Values estimated by a neural network for real and hypothetical materials:

compound & symmetry & functional & energy separation to the next conduction band [eV] \\
\hline
Ca6Si21B2N34 & Pbcm & ML-DFT-r2SCAN & 0.09 \\
monoclinic AgAl(SeO4)2 & #12 & ML-DFT-r2SCAN & 1.78 \\
SrV2O5 & Cmce & ML-DFT-r2SCAN & 0.02 \\
monoclinic N16H19OP & #7 & ML-r2SCAN+rVV10 & 0.06 \\
monoclinic Ag2HgSiTeS3 & #8 & ML-DFT-r2SCAN & 1.83 \\
monoclinic KNdN4O12 & #15 & ML-DFT-r2SCAN & 0.01 \\
BaAl2S4 & Cmcm & ML-DFT-r2SCAN & 0.25 \\
monoclinic Si3H7BrN6 & #12 & ML-r2SCAN+rVV10 & 0.83 \\
Ba3In2P4 & C2/c & ML-r2SCAN+rVV10 & 0.04 \\
orthorhombic ordered Cs0.75Rb0.25Pt & #47 & ML-DFT-r2SCAN & 0.34 \\
orthorhombic YAgO2 & #62 & ML-DFT-r2SCAN & 0.57 \\
orthorhombic NaN2H5S2O6 & #19 & ML-r2SCAN+rVV10 & 0.80 \\
Tl2SnCl4 & Ibam & ML-DFT-r2SCAN & 0.14 \\
Ba5CaS6 & C2/m & ML-r2SCAN+rVV10 & 0.57 \\
rhombohedral La3Mg2Nb3O14 & #166 & ML-DFT-r2SCAN & 0.06 \\
monoclinic Ge12H9I2N3Pb & #9 & ML-r2SCAN+rVV10 & 0.06 \\